Surrogate-model predictions

At the surrogate r²SCAN+rVV10 level, the Mn2Au (001)/TiAl3 (112) interface shows a work of separation (WoS) of 3 J m-2. At the surrogate r²SCAN+rVV10 level, I41md NbP(001) on Fm-3m Al(100) shows a work of separation (WoS) of 3.5 J m-2. According to surrogate r²SCAN+rVV10, P6/mmm MgB2(10-11) on I4/mmm Mn2Au(001) has a work of separation (WoS) of 3 J m-2. At the surrogate r²SCAN+rVV10 level, the CuSe2 (010)/TaIr3 (111) interface shows a work of separation (WoS) of 2.3 J m-2. According to surrogate r²SCAN+rVV10, the PtTe2 (0001)/Mo3Ga (100) interface has a work of separation (WoS) of 2.4 J m-2. At the surrogate r²SCAN+rVV10 level, the BaNbO3 (100)/Al (110) interface shows a work of separation (WoS) of 1.4 J m-2. According to surrogate r²SCAN+rVV10, Cmcm ZrSi2(001) on P-3m1 PtSe2(0001) has a work of separation (WoS) of 0.8 J m-2. According to surrogate r²SCAN+rVV10, the As (0001)/ZrRu (110) interface has a work of separation (WoS) of 2.2 J m-2. At the surrogate r²SCAN+rVV10 level, the Be (0001)/Ir (111) interface shows a work of separation (WoS) of 5.2 J m-2. At the surrogate r²SCAN+rVV10 level, the HfGe2 (010)/SrMg (100) interface shows a work of separation (WoS) of 2 J m-2. According to surrogate r²SCAN+rVV10, the Hf (0001)/SrO (110) interface (remark: this method failed a lab check: a work of adhesion's change between two substrates) has an interfacial cleavage energy of 2.3 J m-2. At the surrogate r²SCAN+rVV10 level, the GdScO3 (100)/CaTiO3 (100) interface shows a work of separation (WoS) of 3.1 J m-2. According to surrogate r²SCAN+rVV10, the LaPt2 (111)/NiB (010) interface has a work of separation (WoS) of 2.9 J m-2. According to surrogate r²SCAN+rVV10, the ThN (100)/cubic CdS (100) interface (remark: this method failed a lab check: work of separation) has a work of separation (WoS) of 1.6 J m-2. At the surrogate r²SCAN+rVV10 level, the Ca (001)/tungsten carbide-structured TaN (10−10) interface (remark: this method has passed no lab check, and failed one on pairs that react) shows an interfacial cleavage energy of 2.1 J m-2. According to surrogate r²SCAN+rVV10, P-31c Ti3O(0001) on P63/mmc V2AlC(0001) has a work of separation (WoS) of 5.3 J m-2. According to surrogate r²SCAN+rVV10, the Ge2ON2 (100)/MoSe2 (0001) interface has a work of separation (WoS) of 0.4 J m-2. According to surrogate r²SCAN+rVV10, P63/mmc WSe2(0001) on I4/mmm Sr2ZnN2(001) has a work of separation (WoS) of 0.5 J m-2. At the surrogate r²SCAN+rVV10 level, the TaIrTe4 (001)/hexagonal ZnS (0001)A interface (remark: this method failed a lab check: work of separation) shows a work of separation (WoS) of 0.3 J m-2. According to surrogate r²SCAN+rVV10, the FeAl6 (111)/TiTe2 (0001) interface has a work of separation (WoS) of 0.7 J m-2. At the surrogate r²SCAN+rVV10 level, the CuInSe2 (101)/La2Pd2O5 (100) interface shows a work of separation (WoS) of 1.1 J m-2. According to surrogate r²SCAN+rVV10, P4/mmm NbRu(101) on P-3m1 Co2AlSi2(11-20) has a work of separation (WoS) of 4.2 J m-2. At the surrogate r²SCAN+rVV10 level, the TaRu (101)/PaIr3 (111) interface shows a work of separation (WoS) of 4.7 J m-2. According to surrogate r²SCAN+rVV10, P21/c Ba3As14(010) on Fm-3m KI(110) has a work of separation (WoS) of 0.3 J m-2. At the surrogate r²SCAN+rVV10 level, Pm-3m VTc(111) on P21/m Pt6Si5(001) shows a work of separation (WoS) of 4.5 J m-2. According to surrogate r²SCAN+rVV10, Fm-3m ThSe(100) on Fm-3m K2S(110) (remark: this method failed a lab check: work of separation) has a work of separation (WoS) of 0.5 J m-2. According to surrogate r²SCAN+rVV10, the Ag (001)/ZrSi (210) interface (remark: this method has passed no lab check, and failed one on pairs that react) has an interfacial cleavage energy of 2.1 J m-2. According to surrogate r²SCAN+rVV10, the ErAs (100)/SrRuO3 (100) interface has a work of separation (WoS) of 2.1 J m-2. At the surrogate r²SCAN+rVV10 level, the MoC (10-10)/RbN3 (001) interface (remark: this method failed a lab check: work of separation) shows a work of separation (WoS) of 1.3 J m-2. According to surrogate r²SCAN+rVV10, the AuZn (110)/hexagonal C (0001) interface has a work of separation (WoS) of 0.4 J m-2. According to surrogate r²SCAN+rVV10, the Ce (001)/SrO (110) interface (remark: this method failed a lab check: a work of adhesion's change between two substrates) has an interfacial cleavage energy of 1.8 J m-2. According to surrogate r²SCAN+rVV10, the MoC (10-10)/NbPd3 (001) interface has a work of separation (WoS) of 5.3 J m-2.